Surrogate-model predictions.

* amorphous Te₀.₈₅B₀.₁₅O₁.₃₀₆N₀.₄₁₂: ML-r²SCAN (remark: a learned potential made the glass) static dielectric constant 20.3
* amorphous (La₂O₃)₀.₃₄₃(SiO₂)₀.₃₄₃(HfO₂)₀.₂₂₉(Ta₂O₅)₀.₀₈₆: ML-r²SCAN (remark: a learned potential made the glass) static dielectric constant 17.7
* amorphous (ZnO)₀.₅₈₃(In₂O₃)₀.₁₄₃(GeO₂)₀.₂₇₄: ML-r²SCAN (remark: a learned potential made the glass) static dielectric constant 12.7
* amorphous B66Si34 oxynitride with 30% N: ML-r²SCAN (remark: a learned potential made the glass) static dielectric constant 4.20
* amorphous MgO₀.₅₁N₀.₃₂₆: ML-r²SCAN (remark: a learned potential made the glass) static dielectric constant 11.4
* amorphous (Ga₂O₃)₀.₃₈₉(SnO₂)₀.₃₄₇(WO₃)₀.₂₆₄: ML-r²SCAN (remark: a learned potential made the glass) static dielectric constant 11.9
* amorphous Al39Y31Zr30 oxide: ML-r²SCAN (remark: a learned potential made the glass) static dielectric constant 16.5
* amorphous As20Sb9Te36Se35: ML-r²SCAN (remark: a learned potential made the glass) static dielectric constant 23.3
* amorphous (Bi₂O₃)₀.₅₆(Nb₂O₅)₀.₂₈(Ga₂O₃)₀.₁₆: ML-r²SCAN (remark: a learned potential made the glass) static dielectric constant 25.5
* amorphous Ti43Ta24Y17Sc16 oxide: ML-r²SCAN (remark: a learned potential made the glass) static dielectric constant 23.6
* amorphous (K₂O)₀.₄₂₉(MgO)₀.₅₇₁: ML-r²SCAN (remark: a learned potential made the glass) static dielectric constant 9.6
* Li₇₇Fe₂₃ glass (at.%, density 2.321 g/cm³): ML-r²SCAN (remark: a learned potential made the glass) static dielectric constant 13.0
* amorphous (SiO₂)₀.₅₉(ZnO)₀.₂₇(SnO₂)₀.₁(ZrO₂)₀.₀₄: ML-r²SCAN (remark: a learned potential made the glass) static dielectric constant 6.93
* amorphous Bi62Nb38 oxide: ML-r²SCAN (remark: a learned potential made the glass) static dielectric constant 29.0
* amorphous Ta68B25Si7 oxide: ML-r²SCAN (remark: a learned potential made the glass) static dielectric constant 13.3
* amorphous Ba36Ge35Hf29 oxide: ML-r²SCAN (remark: a learned potential made the glass) static dielectric constant 12.6
* amorphous (HfO₂)₀.₅₇₃(La₂O₃)₀.₁₇₈(Ta₂O₅)₀.₀₉₆(SiO₂)₀.₁₅₃: ML-r²SCAN (remark: a learned potential made the glass) static dielectric constant 18.5
* amorphous Co96Ba4 oxide: ML-r²SCAN (remark: a learned potential made the glass) static dielectric constant 13.6
* amorphous (SiO₂)₀.₆₃₁(ZrO₂)₀.₂₉₉(Y₂O₃)₀.₀₇: ML-r²SCAN (remark: a learned potential made the glass) static dielectric constant 9.0
* amorphous (HfO₂)₀.₇₄₉(SiO₂)₀.₁₈₂(Ta₂O₅)₀.₀₄₈(P₂O₅)₀.₀₂₁: ML-r²SCAN (remark: a learned potential made the glass) static dielectric constant 14.5
* amorphous As81Mg19 oxide: ML-r²SCAN (remark: a learned potential made the glass) static dielectric constant 8.4
* amorphous Hf62Ta28Ti10 oxide: ML-r²SCAN (remark: a learned potential made the glass) static dielectric constant 19.6
* amorphous Zr49Si26Hf20Ti5 oxide: ML-r²SCAN (remark: a learned potential made the glass) static dielectric constant 15.7
* amorphous (GeO₂)₀.₈₈₉(Y₂O₃)₀.₁₁₁: ML-r²SCAN (remark: a learned potential made the glass) static dielectric constant 9.2